ordered Mg₀.₇₅Hg₀.₂₅O in Pmn2₁, missing mercury atom (VHg) / ML-r2SCAN with HSE06 band edges (remark: further charges may be stable) / (+/0) defect level above the top of the valence band: 0.75 eV
junction between InAsP (93.75% P) and InGaSb (50% In) (substrate: GaSb(001)) / ML-HSE06 with spin–orbit coupling (remark: this method failed a lab check) / electron barrier from InAs₀.₀₆₂₅P₀.₉₃₇₅ into In₀.₅Ga₀.₅Sb: 0.37 eV